A fitted model's guesses for materials that may not exist (not simulated directly).

Task: estimate the ML-r²SCAN with HSE06 band edges result for Bi(i) in Bi12GeS20 (I23, cubic) (Δμ at the growth limit of lowest defect ΔH_f) (remark: further charges may be stable).
Answer: formation energy with Fermi level in mid gap 0.92 eV

Q: What does ML-PBEsol give for La5MnPb3(111) surface (Fm-3m, cubic)?
A: The work function is 2.89 eV.